# Learned estimates of DFT results for materials that may not exist

ML-r2SCAN+U gives orthorhombic Ba4Sc2Cu5FeO14 (Cmmm, #65) a volume scaling exponent of the magnetic moment of 0.3.